orthorhombic AlAu2 (Pnma, orthorhombic), (001) surface by ML-RPBE → E_ads(S) from RPBE -0.63 eV
fcc Ni(110) contact on hexagonal WSe2(0001) by ML-r2SCAN+rVV10 with HSE06 band edges (remark: this method failed a lab check) → electron barrier height 0.60 eV
Pm-3m MgAg(100) on Fm-3m Cu(100) by ML-r2SCAN+rVV10 (remark: this method failed a lab check) → W_sep 2.50 J m⁻²
amorphous Ge0.7Ta0.3O2.15 on Ge by ML-r2SCAN with hybrid band edges (remark: a learned potential made the glass; this method failed a lab check) → CBO (insulator relative to the semiconductor) 1.77 eV
tetragonal Ba2FeReO6 (I4/m, tetragonal), (100) surface by ML-r2SCAN → specific surface energy 0.97 J m⁻²
germanium-silicon-selenium-sulfur glass (7 at.% Ge, 4 at.% Si, 3 at.% Se and 86 at.% S) by an ML model of a learned potential → mass density ρm 2.10 g/cc
mullite-type Bi2Al4O9(010)/orthorhombic GeSe(100) stack by ML-r2SCAN+rVV10 (remark: this method failed a lab check) → W_sep 0.25 J m⁻²
monoclinic MgCdSe2 (Cm, monoclinic) by ML-HSE06 → predicted Eg 2.47 eV